# Approximate values from a learned model for real and hypothetical materials (not calculations)

Calculations on the Ga0.375Al0.625N/In0.125Al0.5625Ga0.3125N heterojunction, pseudomorphic on Mg0.3125Zn0.6875O(10−10) with ML-HSE06+SOC (remark: this method failed a lab check) yield a barrier height for holes going from Al0.625Ga0.375N to In0.125Al0.5625Ga0.3125N of -0.1 eV. Calculations on GaP0.125Sb0.875/Ga0.1875Al0.8125As on InAs(110) with ML-HSE06+SOC (remark: this method failed a lab check) yield a barrier height for holes going from GaP0.125Sb0.875 to Ga0.1875Al0.8125As of 0.7 eV. With ML-HSE06+SOC, we obtain for the Ge0.90625Si0.09375/In0.4375Al0.5625As0.375P0.625 heterojunction, pseudomorphic on Si(001) (remark: this method failed a lab check) a barrier height for holes going from Si0.09375Ge0.90625 to In0.4375Al0.5625As0.375P0.625 of 1.0 eV. With ML-HSE06+SOC, we obtain for the Mg0.6875Cd0.3125S/In0.6875Ga0.3125As0.375P0.625 heterojunction, pseudomorphic on GaAs(001) (remark: this method failed a lab check) a barrier height for holes going from Cd0.3125Mg0.6875S to In0.6875Ga0.3125As0.375P0.625 of -1.9 eV. With ML-HSE06+SOC, we obtain for the Ge0.78125Si0.21875/Ge0.6875Si0.3125 heterojunction, pseudomorphic on Ge(110) (remark: this method failed a lab check) a barrier height for holes going from Si0.21875Ge0.78125 to Si0.3125Ge0.6875 of 0.1 eV. Calculations on the Mg0.5Hg0.5Se/In0.6875Ga0.3125P0.5Sb0.5 heterojunction, pseudomorphic on GaSb(001) with ML-HSE06+SOC (remark: this method failed a lab check) yield a barrier height for holes going from Hg0.5Mg0.5Se to In0.6875Ga0.3125P0.5Sb0.5 of -1.0 eV. With ML-HSE06+SOC, we obtain for Al0.375Ga0.625As/Ge on InP(001) (remark: this method failed a lab check) a barrier height for holes going from Al0.375Ga0.625As to Ge of -0.7 eV. With ML-HSE06+SOC, we obtain for the Ge0.90625Si0.09375/Al0.25Ga0.75As0.5625Sb0.4375 heterojunction, pseudomorphic on Ge(110) (remark: this method failed a lab check) a barrier height for holes going from Si0.09375Ge0.90625 to Al0.25Ga0.75As0.5625Sb0.4375 of 0.1 eV.